At the ML-r²SCAN+rVV10 with HSE06 band edges level, As substituting for Se in Sn2Hf3Se8 (space group C2/m) (remark: further charges may be stable) shows a trap level E_t − E_v (0/+1) of 0.0 eV.
At the ML-r²SCAN+rVV10 with HSE06 band edges level, InGaAs2(112) [zincblende (110)]/CsBr(110) shows a valence band step from CsBr to InGaAs2 of 2.6 eV.
According to ML-r²SCAN+rVV10, ML WSSe (Se side down) contacted by Cu(100) has an unrelaxed work of adhesion of 0.8 J m⁻².
At the ML model of a learned potential level, a-SiMgYON (26.5 at.% Si, 9.3 at.% Mg, 1.5 at.% Y, 58.9 at.% O and 3.8 at.% N) shows a specific mass of 2.6 g/cc.
At the ML-r²SCAN with HSE06's shift level, amorphous zirconium hafnium silicon indium oxide (Hf/(Zr+Hf+Si+In) = 0.22, Si/(Zr+Hf+Si+In) = 0.2, In/(Zr+Hf+Si+In) = 0.08) (remark: a learned potential made the glass; this method failed a lab check) shows an estimated optical gap E_opt from Tauc extrapolation of 5.2 eV.
At the ML-r²SCAN+rVV10 level, AlRb6Sb3 (space group P21/m) shows an effective mass of electrons of 0.25 m0.
According to ML-r2SCAN, a Nb/AlGaAs2(110) Schottky junction has an interface energy per unit area of 0.4 J m⁻².
At the ML-r²SCAN+rVV10 level, NbRbBr6 (space group F-43m) shows an E_f of -1.3 eV atom⁻¹.
According to ML-HSE06 + spin-orbit coupling, In0.3125Ga0.6875P/Al0.125Ga0.875As on Al0.75Ga0.25As(001) (remark: this method failed a lab check) has a conduction band step from In0.3125Ga0.6875P to Al0.125Ga0.875As of -0.2 eV.
According to ML-r²SCAN with HSE06 band edges, an Y5Sn3/Si(111) Schottky junction (remark: this method failed a lab check) has an n-type barrier height of 0.3 eV.
At the ML-r2SCAN level, an YAu/InAlAs2(110) Schottky junction shows an interface energy per unit area of -0.4 J m⁻².
At the ML-r2SCAN level, CrPbBrO6 (space group P312) shows a m_h* of 4 m0.
According to ML-r²SCAN+rVV10 with HSE06 band edges, NbFeSb(100)/Se(10-10) has a valence band step from Se to NbFeSb of -0.3 eV.
According to ML-HSE06, HgSn10In3Ge2Te18 (space group C2/c) has an estimated band gap of 0.0 eV.
According to ML-r2SCAN, the Al(Na) alloy at 900 K has a grain-boundary segregation free energy ΔG_seg of -0.8 eV.
According to ML-r2SCAN, the (01-1) surface of CuSeO3 (space group P-1) has a surface energy of 0.2 J m⁻².
According to ML-r2SCAN, Pt4CoFe (space group P4mm) has an E_f of -0.2 eV atom⁻¹.
At the ML-r²SCAN+rVV10 level, ZnK2Br3Cl (space group P21/m) shows an estimated band gap of 4.5 eV.
At the ML-HSE06 + spin-orbit coupling level, In0.3125Ga0.6875As0.75P0.25/In0.3125Ga0.6875P on In0.25Ga0.75As(001) (remark: this method failed a lab check) shows a valence band step from In0.3125Ga0.6875P to In0.3125Ga0.6875As0.75P0.25 of 0.2 eV.
At the ML-r²SCAN+rVV10 level, LaAgSnSe3 (space group P21/m) shows an effective mass of electrons of 0.6 m0.
According to ML-r²SCAN+rVV10, amorphous tin gallium germanium oxide (Ga/(Sn+Ga+Ge) = 0.2, Ge/(Sn+Ga+Ge) = 0.05) (remark: a learned potential made the glass) has a gravimetric density of 6.3 g/cc.
According to ML-HSE06, SnMg2GeP4O16 (space group P-1) has a high-frequency dielectric constant ε_∞ of 2.7.
At the ML-HSE06 level, ScRbO2 (space group R-3m) shows a high-frequency dielectric constant ε_∞ of 3.5.
At the ML-r2SCAN level, a dilute Ag solute in Ca (space group Im-3m) shows an E_sol relative to the pure solute element of 0.1 eV.
At the ML-r²SCAN+D3 level, a-Ga–Te–Se (18 at.% Ga, 39 at.% Te and 43 at.% Se) (remark: a learned potential made the glass) shows an E_form of -0.2 eV atom⁻¹.
According to ML-r²SCAN+rVV10, the (001) surface of TiCa5Se4 (space group I4/m) has a surface energy of 0.5 J m⁻².
At the ML-r²SCAN+U+rVV10 level, MnCdPbCl6 (space group P-31c) shows an effective mass of electrons of 0.8 m0.
At the ML-r2SCAN level, the (0001) Cr3B surface (space group P6322) shows a work function Φ of 4.5 eV.
According to ML-r²SCAN+rVV10 with HSE06 band edges, the Pt(111)/MgAl2C2(0001) contact (remark: this method failed a lab check) has an n-type barrier height of 1.9 eV.
According to ML-r2SCAN, a film of Ni3Ga on a-HfO2 (remark: a learned potential made the glass; this method failed a lab check) has a gate electrode EWF of 4.2 eV.
At the ML-r²SCAN+rVV10 level, Sn(100) on top of N-terminated ε-Fe2N-type Ta2N(−12−11) (remark: this method failed a lab check) shows an interface separation energy of 1.9 J m⁻².
At the ML-r2SCAN level, (Be,Mg)O_x-inserted amorphous SiO2/HfO2 (inserted cations: 50% Be, 50% Mg) (remark: a learned potential made the glass; this method failed a lab check; the HfO2 is largely crystalline) shows a threshold voltage shift of -0.15 V.